Estimated by a model fitted to DFT

crystal & space group & case & method & remark & result \\
\hline
HfO2 & Pca21 & Ag on Hf's site next to Al on Hf's site & ML-HSE06 & shallow levels aren't counted & distance of the -1/-2 level below the conduction band 4.69 eV \\
monoclinic ZrO2 & - & single I atom replacing O immediately neighbouring a single Co interstitial & ML-estimated HSE06 & shallow levels aren't counted & position of the +3/+2 level above the VBM 2.44 eV \\
3C-SiC & - & Ge in place of one Si atom next to a P_Si substitution & estimated HSE06 & - & binding energy for all-neutral constituents -0.01 eV \\
c-Si & - & H on Si's site next to interstitial H & surrogate HSE06 & shallow levels aren't counted & 0/-1 level relative to the VBM 0.87 eV \\